According to ML-r²SCAN+rVV10, a-Se46Te24Si22Al8 (remark: a learned potential made the glass) has a gravimetric density of 3.89 g/cm³. According to ML-DFT (r2SCAN), hexagonal Mo2ZnN (molybdenum zinc nitride) (P6_3/mmc, no. 194) has a predicted band gap of 0.00 eV.